Estimated by a model fitted to DFT

ML-predicted r²SCAN+rVV10 predicts that NbAu₂(112̄0) deposited on BaNiF₆(112̄0) (remark: this method failed a lab check: work of separation) has a work of separation of 2.17 J/m².

ML-predicted r²SCAN+rVV10 gives TiN(100) deposited on SrIn₂P₂(0001) (remark: this method failed a lab check: work of separation) a work of separation of 1.17 J/m².

ML-predicted r²SCAN+rVV10 predicts that ZnF₂(100) with a K(110) overlayer (remark: this method has passed no lab check, and failed one on pairs that react) has a work of separation of 0.8 J/m².

ML-predicted r²SCAN+rVV10 gives NaO(101̄0) deposited on NiF₂(110) a work of separation of 1.03 J/m².

ML-predicted r²SCAN+rVV10 predicts that ScGe(001) deposited on SiC(110) [F4̄3m] (remark: this method failed a lab check: work of separation) has a work of separation of 2.37 J/m².

ML-predicted r²SCAN+rVV10 predicts that Co-terminated CoSi(111) with a Pd(001) overlayer (remark: this method has passed no lab check, and failed one on pairs that react) has a work of separation of 3.98 J/m².

ML-predicted r²SCAN+rVV10 predicts that F-43m GaP(100) on Pm-3m KMgF3(100) has a work of separation of 0.7 J/m².

ML-predicted r²SCAN+rVV10 gives BiOBr(001) deposited on ScAlN₂(100) [wurtzite (11-20)] a work of separation of 0.65 J/m².